Surrogate-model predictions

According to ML-predicted r2SCAN+rVV10, P6$_3$/mmc Al$_5$C$_3$N(0001) covered by Pm$\bar{3}$m ScPd$_3$(100) (remark: this method failed a lab check: work of separation) has a W$_{sep}$ of 2.19 J m⁻².

At the ML-predicted r2SCAN+rVV10 level, P6/mmm LaGa$_2$(0001) covered by Fd$\bar{3}$m YRh$_2$(100) shows a W$_{sep}$ of 3.2 J m⁻².

According to ML-predicted r2SCAN+rVV10, Pm-3m VRh3(100) on Ibam Ti6Ge5(010) has a W$_{sep}$ of 4.36 J m⁻².

At the ML-predicted r2SCAN+rVV10 level, R-3c Fe2O3(01-12) on I41/amd SrCu2O2(100) shows a W$_{sep}$ of 1.67 J m⁻².

At the ML-predicted r2SCAN+rVV10 level, Pmmn Cu$_3$Al(001) covered by P$\bar{3}$m1 Ni$_2$In$_3$(10$\bar{1}$0) shows a W$_{sep}$ of 3.26 J m⁻².

According to ML-predicted r2SCAN+rVV10, R$\bar{3}$m AgScO$_2$(0001) covered by F$\bar{4}$3m CuCl(110) has a W$_{sep}$ of 0.75 J m⁻².

According to ML-predicted r2SCAN+rVV10, P6$_3$/mmc BaAgP(0001) covered by C2/m Ga$_4$GeO$_8$(20$\bar{1}$) has a W$_{sep}$ of 1.02 J m⁻².

At the ML-predicted r2SCAN+rVV10 level, the NiAl(110)–BeO(10$\bar{1}$0) (wurtzite type) interface (remark: this method failed a lab check: a work of adhesion's change between two substrates) shows a W$_{sep}$ of 0.74 J m⁻².

At the ML-predicted r2SCAN+rVV10 level, Pnma ZrGe(010) on R-3m CaCN2(01-12) (remark: this method failed a lab check: work of separation) shows a W$_{sep}$ of 1.4 J m⁻².

According to ML-predicted r2SCAN+rVV10, P$\bar{3}$m1 MgBe$_2$N$_2$(0001) covered by I4$_1$/a CaZnF$_4$(101) has a W$_{sep}$ of 1.23 J m⁻².

According to ML-predicted r2SCAN+rVV10, Imm2 Cu2SnTe3(101) on P63mc CdS(11-20) (remark: this method failed a lab check: work of separation) has a W$_{sep}$ of 0.46 J m⁻².

At the ML-predicted r2SCAN+rVV10 level, Fm-3m Fe3Al(100) on P-4m2 InGaSb2(001) [zincblende (100)] (remark: this method failed a lab check: work of separation) shows a W$_{sep}$ of 2.54 J m⁻².

According to ML-predicted r2SCAN+rVV10, P31c Si$_3$N$_4$(10$\bar{1}$0) covered by Fd$\bar{3}$m LaRh$_2$(110) (remark: this method failed a lab check: work of separation) has a W$_{sep}$ of 3.58 J m⁻².

According to ML-predicted r2SCAN+rVV10, Pm$\bar{3}$m LaPb$_3$(100) covered by Fm$\bar{3}$m NbC(100) has a W$_{sep}$ of 1.43 J m⁻².

According to ML-predicted r2SCAN+rVV10, R$\bar{3}$m B$_6$P(0001) covered by I4/mmm Ba$_2$ZrO$_4$(001) has a W$_{sep}$ of 1.22 J m⁻².

At the ML-predicted r2SCAN+rVV10 level, Fm$\bar{3}$m K$_2$Te(110) covered by Pm$\bar{3}$m BaMoO$_3$(110) (remark: this method failed a lab check: work of separation) shows a W$_{sep}$ of 0.75 J m⁻².

At the ML-predicted r2SCAN+rVV10 level, Pbam Y$_4$C$_5$(100) covered by Fm$\bar{3}$m Al(110) shows a W$_{sep}$ of 1.66 J m⁻².

At the ML-predicted r2SCAN+rVV10 level, Fd$\bar{3}$m Si(100) covered by Fm$\bar{3}$m CaF$_2$(111) shows a W$_{sep}$ of 0.58 J m⁻².

At the ML-predicted r2SCAN+rVV10 level, Pnma Co$_2$Si(101) covered by Fm$\bar{3}$m Pt(100) shows a W$_{sep}$ of 4.79 J m⁻².

At the ML-predicted r2SCAN+rVV10 level, P-4m2 Si3Ge(210) [diamond structure (310)] on P21/c La2Si2O7(001) shows a W$_{sep}$ of 1.71 J m⁻².

According to ML-predicted r2SCAN+rVV10, Cmcm CaSO$_4$(010) covered by P6$_3$/mmc Tc(0001) (remark: this method failed a lab check: work of separation) has a W$_{sep}$ of 0.5 J m⁻².

At the ML-predicted r2SCAN+rVV10 level, P4/mmm Sr2Nb5O9(001) on Fm-3m Ac(110) shows a W$_{sep}$ of 2.08 J m⁻².

According to ML-predicted r2SCAN+rVV10, Pnma Ca$_2$Si(100) covered by Im$\bar{3}$m Nb(110) (remark: this method failed a lab check: work of separation) has a W$_{sep}$ of 1.85 J m⁻².

At the ML-predicted r2SCAN+rVV10 level, Im$\bar{3}$m Ta(110) covered by Pm$\bar{3}$m TiTc(110) shows a W$_{sep}$ of 5.02 J m⁻².

According to ML-predicted r2SCAN+rVV10, I4/mcm CuAl2(110) on P63mc CdS(0001)A (remark: this method failed a lab check: work of separation) has a W$_{sep}$ of 1.34 J m⁻².

According to ML-predicted r2SCAN+rVV10, P4/mmm Ca3BN3(110) on R-3m Sb2Te2Se(0001) has a W$_{sep}$ of 0.47 J m⁻².

According to ML-predicted r2SCAN+rVV10, P4$_2$/mnm Bi$_2$MgO$_6$(100) covered by P4$_1$32 Mo$_3$Al$_2$C(100) (remark: this method failed a lab check: work of separation) has a W$_{sep}$ of 4.77 J m⁻².

At the ML-predicted r2SCAN+rVV10 level, Immm Nb$_3$B$_4$(001) covered by Pbam Ti$_9$Se$_2$(100) shows a W$_{sep}$ of 4.48 J m⁻².

At the ML-predicted r2SCAN+rVV10 level, the Na(110)–PdCoO$_2$(01$\bar{1}$1) (delafossite type) interface (remark: this method has passed no lab check, and failed one on pairs that react) shows a W$_{sep}$ of 1.86 J m⁻².

At the ML-predicted r2SCAN+rVV10 level, P$\bar{3}$m1 Ta$_2$C(10$\bar{1}$0) covered by I4/mmm TaNi$_2$(001) shows a W$_{sep}$ of 6 J m⁻².

According to ML-predicted r2SCAN+rVV10, P$\bar{6}$m2 TaN(10$\bar{1}$1) covered by I4/mcm CuAl$_2$(110) has a W$_{sep}$ of 3.28 J m⁻².

At the ML-predicted r2SCAN+rVV10 level, P4/mmm FePd(001) on P63/mmc LaSeF(10-10) (remark: this method failed a lab check: work of separation) shows a W$_{sep}$ of 1.25 J m⁻².